| compound | symmetry | method | predicted electronic band gap [eV] |
|---|---|---|---|
| CdAsP | P41212 | ML-HSE06 | 1.71 |
| BaNa2P3Se9 | P2, no. 3 | ML-HSE06 | 2.22 |
| BaZr(FeO3)2 | R-3, no. 148 | ML-evGW0 | 3.99 |
| FeIn2GaO6 | Pmma | ML-HSE06 | 3.04 |
| Be4Si2PN7 | C2, no. 5 | ML-HSE06 | 5.29 |
| CsPaSe3 | Pm-3m, no. 221 | ML-HSEsol | 1.53 |
| PtTiO4 | Imma, no. 74 | ML-HSE06 | 2.42 |
| Bi4Ge5OsO18 | P1, no. 1 | ML-HSE06 | 2.34 |
| Ra11H12O4S2 | P-1, no. 2 | ML-HSE06 | 3.54 |
| Ba4Ra5Sr6F30 | P2_1, no. 4 | ML-G0W0 with spin-orbit coupling | 10.31 |
| FeRh2As2 | I4/mmm, no. 139 | ML-HSE06 | 0.00 |
| In4TeSe3S6 | P6_1, no. 169 | ML-DD-RSH-CAM with spin-orbit coupling | 2.30 |
| K2Na3Te2HS2 | P2, no. 3 | ML-HSE06 | 2.30 |
| Mn8Co6S7O21 | R3 | ML-HSE06 | 2.69 |
| Se2V2O7 | C2/c, no. 15 | ML-GW (G0W0 from HSE06) | 3.42 |
| Ba10La20S39(S2) | Pm | ML-HSE06 | 1.92 |
| Rb2RaTa2O7 | I4/mmm, no. 139 | ML-QSGW | 5.36 |
| ZnTiO3 | P1 | ML-G0W0 with spin-orbit coupling | 4.67 |
| CaMg2N2 | P-3m1 | an ML model of an optimally tuned hybrid with spin-orbit coupling | 3.74 |
| Be4AlGa3Ni2Rh6 | Fm-3m, no. 225 | ML-HSE06 | 0.00 |
| Ti3NbO4 | I-42m, no. 121 | ML-HSE06 | 0.00 |
| Ce2S5 | P4_2/nmc, no. 137 | ML-HSE06 | 0.06 |
| Na2PbIn2O6 | C2/m | ML-HSE06 with spin-orbit coupling | 2.95 |
| RbK(HF2)2 | I422, no. 97 | ML-HSE06 | 9.31 |